A machine-learned model estimated all of the following values to approximate the stated functional; they are not calculations or measurements. Some random noise has been added.

Turning to a layer of Nb(110) on a substrate of LiF(110) (rock salt structure) with a sheet density of 6.0e14 H atoms per cm² sandwiched between them (remark: this method failed a lab check: a work of adhesion's change between two substrates), the surrogate r2SCAN+rVV10 impurity-modified work of separation amounts to about 0.7 J/m².
Result for a layer of Pb(001) on a substrate of FeSi-type RhSi(110) with H impurities at 1.2e15 cm⁻² sandwiched between them (remark: not checked against measurements), surrogate r2SCAN level, relaxed work of adhesion: 0.43 J/m².
At the surrogate r2SCAN level, the relaxed film-substrate work of separation for the Rh(001)/ScPO4(100) (zircon structure) interface with 0.50 ML of O (remark: not checked against measurements) is 0.5 J/m².
In surrogate HSE06, the binding energy (neutral pair relative to its separate neutral parts, positive if bound) associated with substitutional Se immediately neighbouring interstitial N in Ge (Fd-3m) is about 2.0 eV.
